Machine-learning estimates, not calculations

| Crystal | Theory | Remark | Work of separation [J/m²] |
|---|---|---|---|
| film of PdCu3(111) on Cs(111) | estimated r2SCAN+rVV10 | - | 0.95 |
| F-43m InP(110) on Fm-3m NaI(100) | estimated r2SCAN+rVV10 | - | 0.22 |
| CaMoO4(112)/TiN(001) interface | estimated r2SCAN+rVV10 | this method failed a lab check: a work of adhesion's change between two substrates | 0.83 |
| film of KNdTe2(10-14) on K2SnCl6(110) | estimated r2SCAN+rVV10 | - | 0.34 |
| film of Ru(10-10) on Ti3AlC2(0001) | estimated r2SCAN+rVV10 | - | 5.83 |
| film of Ti6O(0001) on Bi2GeTe4(0001) | estimated r2SCAN+rVV10 | this method failed a lab check: work of separation | 1.88 |
| film of NbIr3(100) on MgAu(100) | estimated r2SCAN+rVV10 | - | 3.74 |
| P4/mmm MnPt(001) on P21/c Ca3WO6(001) | estimated r2SCAN+rVV10 | this method failed a lab check: work of separation | 1.91 |
| film of LuPd(100) on WO3(001) | estimated r2SCAN+rVV10 | this method failed a lab check: work of separation | 2.64 |
| Fm-3m Ir(111) on Cmcm Pd3S(111) | estimated r2SCAN+rVV10 | - | 3.54 |
| I41md NbP(001) on P4/mmm NbRu(111) | estimated r2SCAN+rVV10 | - | 4.52 |
| film of Bi(01-12) on Mo3Al2C(110) | estimated r2SCAN+rVV10 | - | 1.99 |
| film of MgCu2(110) on Sb2Se3(100) | estimated r2SCAN+rVV10 | this method failed a lab check: work of separation | 1.35 |
| film of BaTe3(100) on Ba4As2O(101) | estimated r2SCAN+rVV10 | - | 0.92 |
| film of MnPt(110) on TiO(20-1) | estimated r2SCAN+rVV10 | - | 2.85 |
| Pbcn Mo2C(101) on P-3m1 MgI2(0001) | estimated r2SCAN+rVV10 | this method failed a lab check: work of separation | 0.56 |